Estimated by a model fitted to DFT

Formula  Theory  Remark  Work of separation [J/m²]
cubic RuAl(100) deposited on fcc Rh(100)  ML-r²SCAN+rVV10  -  4.9
fcc Pt(100) deposited on cubic PtAl(110)  ML-r²SCAN+rVV10  -  4.4
Pna21 BiInO3(100) on I4/mcm TlInTe2(110)  ML-r²SCAN+rVV10  -  0.8
hexagonal Sr(10-11) deposited on rock-salt NiO(100)  ML-r²SCAN+rVV10  this method failed a lab check: work of separation  0.7
hexagonal Pd2Ge(11-21) deposited on cubic LiZn(111)  ML-r²SCAN+rVV10  -  2
bcc Nb(100) deposited on hexagonal WSe2(0001)  ML-r²SCAN+rVV10  this method failed a lab check: work of separation  1.3
Pm-3m YZn(110) on Fd-3m MgCu2(111)  ML-r²SCAN+rVV10  -  2.9
tetragonal TaP(001) deposited on bcc W(111)  ML-r²SCAN+rVV10  -  5.1
Mo(110)/HfSi2(111) stack  ML-r²SCAN+rVV10  this method has passed no lab check, and failed one on pairs that react  4.3
δ-Ni2Si(100) deposited on orthorhombic Y3Ge5(010)  ML-r²SCAN+rVV10  -  2.8
P63/mmc Be(0001) on Fm-3m GeTe(110)  ML-r²SCAN+rVV10  this method failed a lab check: work of separation  0.7
Os(0001) on OsB2(110) (ruthenium diboride structure)  ML-r²SCAN+rVV10  this method has passed no lab check, and failed one on pairs that react  4.6
cubic NaCl(110) deposited on orthorhombic SrSnO3(001)  ML-r²SCAN+rVV10  -  1
L10 NbIr(110) deposited on cubic AlAs(110)  ML-r²SCAN+rVV10  this method failed a lab check: work of separation  2.7
Ce(111) on NaTaO3(001) (orthorhombic perovskite structure)  ML-r²SCAN+rVV10  this method failed a lab check: a work of adhesion's change between two substrates  1.8
cubic CeO2(110) deposited on orthorhombic NdGaO3(001)  ML-r²SCAN+rVV10  -  1.8
orthorhombic Bi2GeO5(100) deposited on hexagonal InN(10-10)  ML-r²SCAN+rVV10  -  1.9
hexagonal TaB2(0001) deposited on hexagonal TaS2(0001)  ML-r²SCAN+rVV10  -  2.8
Pnma CaSnO3(001) on P31c Ge3N4(10-10)  ML-r²SCAN+rVV10  -  2.1
hexagonal Sm(0001) deposited on tetragonal ZrO2(001)  ML-r²SCAN+rVV10  this method failed a lab check: work of separation  1.9
cubic YB6(111) deposited on rhombohedral Bi2Te2S(0001)  ML-r²SCAN+rVV10  this method failed a lab check: work of separation  0.3
P4/mmm TiAlN2(110) [rock salt (100)] on Pmmm KAuO2(010)  ML-r²SCAN+rVV10  this method failed a lab check: work of separation  0.2
bcc Li(110) deposited on orthorhombic Ca2Si(011)  ML-r²SCAN+rVV10  this method failed a lab check: work of separation  1
P42/mnm RuO2(110) on I4/m Hf5Te4(110)  ML-r²SCAN+rVV10  -  2.4